Surrogate-model predictions

Crystal, System, Functional, Remark, Location of ε(+1/-1) above the valence band edge [eV]
"Hf0.5Zr0.5O2 in hafnia's polar orthorhombic form, with Hf and Zr in alternate (001) planes", Ca on Zr's site next to Ga on O's site, estimated HSE06, shallow levels aren't counted, 3.2